## Zn0.5625Mg0.4375S0.75Te0.25/InAlAs (In content 43.75%) heterojunction grown on ZnSe(001)
ML-HSE06 + spin-orbit coupling results
remark: this method failed a lab check
E_c(second layer) - E_c(first layer): -0.09 eV

## RbSbH2Cl8 (space group P-1)
ML-DFT-HSE06 results
predicted VBM–CBM gap: 3.30 eV

## amorphous SiO2-HfO2-La2O3 (molar ratio 52.9:41.3:5.8)
ML-r2SCAN+rVV10 results
remark: a learned potential made the glass
Young's modulus of elasticity: 87 GPa

## AsHS2 (space group Cc)
ML-DFT-r2SCAN results
bulk modulus: 9.1 GPa